According to ML-r2SCAN with HSE06 band edges, a Mo3Si contact to AlN (000-1) (remark: this method failed a lab check) has an E_c − E_F at the interface of 2.36 eV.
At the ML-r2SCAN with HSE06 band edges level, a TiNi contact to AlGaSb2 (110) (remark: this method failed a lab check) shows an E_c − E_F at the interface of 0.30 eV.
According to ML-r2SCAN with HSE06 band edges, a TiRe contact to AlN (10-10) (remark: this method failed a lab check) has an E_c − E_F at the interface of 2.48 eV.
At the ML-r2SCAN with HSE06 band edges level, a PtSn2 contact to Si (110) (remark: this method failed a lab check) shows an E_c − E_F at the interface of 0.69 eV.
At the ML-r2SCAN with HSE06 band edges level, a Ta2Si contact to ZnSe (110) (remark: this method failed a lab check) shows an E_c − E_F at the interface of 0.71 eV.
According to ML-r2SCAN with HSE06 band edges, a V2H contact to 4H-SiC (000-1) (remark: this method failed a lab check) has an E_c − E_F at the interface of 1.11 eV.
At the ML-r2SCAN with HSE06 band edges level, a TiCr2 contact to InP (110) (remark: this method failed a lab check) shows an E_c − E_F at the interface of 0.32 eV.
At the ML-r2SCAN with HSE06 band edges level, LaTe on ZnO(000-1) (remark: this method failed a lab check) shows an E_c − E_F at the interface of 0.28 eV.
At the ML-r2SCAN with HSE06 band edges level, a Lu contact to 3C-SiC (100) (remark: this method failed a lab check) shows an E_c − E_F at the interface of 0.36 eV.
At the ML-r2SCAN with HSE06 band edges level, a V3B2 contact to GaN (0001) (remark: this method failed a lab check) shows an E_c − E_F at the interface of 0.55 eV.
At the ML-r2SCAN with HSE06 band edges level, TiAl3 on AlN(0001) (remark: this method failed a lab check) shows an E_c − E_F at the interface of 2.81 eV.
At the ML-r2SCAN with HSE06 band edges level, a NbGe2 contact to SiGe (100) (remark: this method failed a lab check) shows an E_c − E_F at the interface of 0.68 eV.
According to ML-r2SCAN with HSE06 band edges, a Nb3Au contact to BAs (001) (remark: this method failed a lab check) has an E_c − E_F at the interface of 1.12 eV.
According to ML-r2SCAN with HSE06 band edges, TiRh3 on BAs(001) (remark: this method failed a lab check) has an E_c − E_F at the interface of 1.34 eV.
At the ML-r2SCAN with HSE06 band edges level, NbPt2 on ZnSe(110) (remark: this method failed a lab check) shows an E_c − E_F at the interface of 0.98 eV.
According to ML-r2SCAN with HSE06 band edges, a BaSi contact to InAs (100) (remark: this method failed a lab check) has an E_c − E_F at the interface of -0.65 eV.